At the ML-r²SCAN level, tetragonal Zr5CuSn2 [I4/mcm] shows a plasma energy of 2.3 eV.
According to ML-r²SCAN, cubic InMnRh2 [Fm-3m] has an E_f of -0.5 eV atom⁻¹.
According to ML-r2SCAN+rVV10, Te73Sn15In12 glass (remark: a learned potential made the glass) has a volumetric mass density of 5.9 g/cm³.
At the ML-r2SCAN+rVV10 with HSE06 band edges level, C(001) (diamond structure) covered by Co(0001) shows an n-type barrier height of 4.4 eV.
According to ML-r²SCAN, Rh at infinite dilution in fcc Ga has a heat of solution with respect to the pure elemental solute of -1.3 eV.
At the ML model of a dielectric-dependent hybrid + SOC level, a CaHf0.5Zr0.5O3/KNbO3 heterostructure, pseudomorphic on SrZr0.5Hf0.5O3(001) (remark: this method failed a lab check) shows a conduction-band edge of KNbO3 above that of CaZr0.5Hf0.5O3 of -2.9 eV.
At the ML-r²SCAN level, a Be contact on InGaAs2(001) shows an interfacial energy per unit area (γ_int) of 1.5 J/m^2.
According to ML-PBEsol, rhombohedral Sn4GeSe3 [R-3m] has a shear modulus G of 28 GPa.
According to ML-r2SCAN+rVV10, P63/mmc Lu(10-11) on Ia-3 Lu2O3(110) (remark: this method failed a lab check) has an ideal work of separation of 2.1 J/m^2.
At the ML-r2SCAN+rVV10 level, triclinic Sc3CoH2Se3O13 [P-1] shows an E_f of -2.0 eV atom⁻¹.
According to ML-r²SCAN, SiO2–Ta2O5–P2O5 glass (68.4 mol% SiO2, 23.7 mol% Ta2O5, 7.9 mol% P2O5) (remark: a learned potential made the glass) has a static relative permittivity εr of 7.4.
According to ML-r2SCAN+rVV10, the (301) surface of BaAl2Se4 [I4/m] has an ionization potential of 5.7 eV.
At the ML-r2SCAN+rVV10 with HSE06 band edges level, Si2N2O(010) (sinoite type) covered by Ag(001) shows an n-type barrier height of 4.2 eV.
According to ML-r2SCAN+U+rVV10, monoclinic MnNbVO6 [P21/m] (remark: without LO-TO splitting) has a maximum zone-center phonon frequency (no LO-TO splitting) of 904 cm-1.
At the ML-HSE06 + SOC level, an In0.5625Al0.4375As0.4375Sb0.5625/Ga0.75Al0.25Sb heterostructure, pseudomorphic on GaSb(110) (remark: this method failed a lab check) shows a valence-band edge of In0.5625Al0.4375As0.4375Sb0.5625 above that of Al0.25Ga0.75Sb of -0.3 eV.
According to ML-r²SCAN, a (013)-oriented orthorhombic MgAu3Zn4 surface [Immm] has a surface energy per unit area of 0.9 J/m^2.